Surrogate-model predictions

Crystal, Case, Theory, Remark, Energy of the 0/-2 transition above the valence band top [eV]
polar orthorhombic HfO2, substitutional F on the O site and substitutional La on the Hf site side by side, estimated HSE06, shallow levels aren't counted, 5.49